Machine-learning estimates, not calculations

Q: What does ML-predicted r2SCAN give for diffusion of interstitial antimony in ZnTe (F-43m) (zinc-blende, charge state 0)?
A: The migration barrier is 0.58 eV.

Task: estimate the ML-predicted r2SCAN result for diffusion of interstitial rhenium in ZnO (P63mc) (wurtzite, charge state +2).
Answer: migration barrier 1.18 eV

Q: What does ML-r2SCAN give for diffusion of interstitial arsenic in Al2O3 (C2/m) (θ-phase, charge state +5)?
A: The migration barrier is 2.18 eV.

Q: What does ML-estimated r2SCAN give for In migration by the interstitial mechanism in TiO2 (I41/amd) (anatase, charge +1)?
A: The migration barrier is 0.87 eV.